Surrogate-model predictions

estimated HSE06 predicts that Hf on Ga's site next to Si on O's site in β-Ga2O3 [C2/m] (remark: shallow levels aren't counted) has a transition level below conduction band (+3/+1) of 2.09 eV.